| Compound | Symmetry | Functional | Formation energy [eV per atom] |
|---|---|---|---|
| V₂Te₉Os₂Pd₅ | No. 148 | ML-r²SCAN+rVV10 | -0.24 |
| Sc2RuSi2 | P4/mbm | ML-DFT-r2SCAN | -0.92 |
| Y₈MgCd₂S₁₅ | No. 1 | ML-DFT-r2SCAN | -2.09 |
| Cu₁₀GeMo₂O₇ | No. 160 | ML-DFT-r2SCAN | -0.72 |
| Y₂Ni₂₁B₆ | No. 225 | ML-optB86b-vdW | -0.36 |
| CaPdPtIn₂ | No. 113 | ML-DFT-r2SCAN | -0.71 |
| Y₂Pd₃Ir₃ | No. 47 | ML-DFT-r2SCAN | -0.59 |
| V₆CoSn | No. 123 | ML-DFT-r2SCAN | -0.06 |
| TaIn14RuRh2O16 | F-43m | ML-DFT-r2SCAN | -1.55 |
| Cu₁₆AlMo₇O₃₂ | No. 1 | ML-DFT-r2SCAN | -1.39 |
| ordered ZnIn₀.₆Ga₀.₄AgTe₃ | No. 20 | ML-DFT-HSE06 | -0.46 |
| Ca12AgPd3Au2 | P3m1 | ML-DFT-r2SCAN | -0.47 |
| Be₁₅TiS₁₆ | No. 217 | ML-r²SCANh | -1.23 |
| In6Ga2FeNi3S16 | I-42m | ML-DFT-r2SCAN | -0.69 |
| LaCrTe₃ | No. 62 | ML-r²SCAN+rVV10 | -1.15 |
| Sr₃Hf₄Zr₈N₁₈ | No. 1 | ML-r²SCAN+rVV10 | -1.82 |